{"compound": "NaAmW2O8", "space_group": "I-4", "method": "ML-r2SCAN shifted to the HSE06 gap", "refractive index at 589 nm (along c)": 2.0}